Learned estimates of DFT results for materials that may not exist (not simulated directly):

- Ba2 F3 Sb3 Sr3 Zn1 (101) surface in I222, from the bulk band edges: ML-r²SCAN ionization potential 3.23 eV
- Cd3 O8 V2 (10-1) surface in P21, from the bulk band edges: ML-HSE ionization potential 8.19 eV
- FrDy(SO4)2·H2O (010) surface in P21/c, from the bulk band edges: ML-r²SCAN (remark: 4f levels left out) ionization potential 7.40 eV
- Ca1 Mn2 O3 (011) surface in Immm, from the bulk band edges: ML-r2SCAN+U ionization potential 3.30 eV
- Lu1 Sb1 Te3 (101) surface in Pnma, from the bulk band edges: ML-HSE ionization potential 5.03 eV
- F4 Pd1 Tl1 (010) surface in C2/c, from the bulk band edges: ML-HSE ionization potential 7.06 eV
- Nb2 P1 Se10 (001) surface in P21212, from the bulk band edges: ML-r2SCAN+rVV10 ionization potential 5.34 eV
- Ga4 Ge1 Sb2 Te1 (101) surface in I-42m, from the bulk band edges: ML-r2SCAN+rVV10 ionization potential 4.74 eV